ML-r²SCAN gives Y₃Sc₉Te₁₂Se₄ (space group F4̄3m) a 12 component of the elastic stiffness tensor in Voigt notation of 34 GPa.

ML-r²SCAN gives Y₂HfAl₂In₃ (space group Amm2) a 12 component of the elastic stiffness tensor in Voigt notation of 64 GPa.

ML-r2SCAN+rVV10 gives Cr2TaS6 (space group C2/m) a 12 component of the elastic stiffness tensor in Voigt notation of 19 GPa.

ML-r²SCAN gives Sr₃Zn₂Sn₃ (space group C2/m) a 12 component of the elastic stiffness tensor in Voigt notation of 26 GPa.

ML-r²SCAN gives LaRhNa (space group C2/m) a 12 component of the elastic stiffness tensor in Voigt notation of 24 GPa.

ML-r2SCAN+rVV10 predicts that KFeTeSe (space group I4/mcm) has a 12 component of the elastic stiffness tensor in Voigt notation of 14 GPa.

ML-r2SCAN+rVV10 gives In₂SbS₂ (space group P3̄m1) a 12 component of the elastic stiffness tensor in Voigt notation of 29 GPa.

ML-r²SCAN predicts that Ag₂BeSnSe₄ (space group I4̄) has a 12 component of the elastic stiffness tensor in Voigt notation of 50 GPa.

ML-r2SCAN+rVV10 gives BiAgS₂ (space group Pnma) a 12 component of the elastic stiffness tensor in Voigt notation of 34 GPa.

ML-r²SCAN predicts that Nb₃Zn (space group Pm3̄m) has a 12 component of the elastic stiffness tensor in Voigt notation of 144 GPa.

ML-r²SCAN gives Ta₂Au₃Rh₂ (space group R3̄m) a 12 component of the elastic stiffness tensor in Voigt notation of 175 GPa.

ML-r²SCAN predicts that LaAu5Ga7 (space group Imm2) has a 12 component of the elastic stiffness tensor in Voigt notation of 80 GPa.

ML-r2SCAN+rVV10 gives La₆H₁₂P₂O₂S (space group P1̄) a 12 component of the elastic stiffness tensor in Voigt notation of 37 GPa.

ML-r²SCAN predicts that Pt3CuSi5 (space group C2/c) has a 12 component of the elastic stiffness tensor in Voigt notation of 147 GPa.

ML-r2SCAN+U gives CuNiTeO6 (space group P1) a 12 component of the elastic stiffness tensor in Voigt notation of 114 GPa.

ML-r²SCAN gives Ti₁₀In₉Sn₂Pd₄ (space group P4/mbm) a 12 component of the elastic stiffness tensor in Voigt notation of 71 GPa.